Machine-learning estimates for possibly hypothetical materials (not calculations)

With ML-r2SCAN+rVV10, we obtain for a film of tungsten(110) on C-ended molybdenum monocarbide (0001) (remark: this method failed a lab check) a W_ad (capped at 2γ_metal) of 6.3 J/m2.
Calculations on BaCu₅Ga₇ [Imm2] with ML-r²SCAN yield a reflectance at 633 nm of 69.9 %.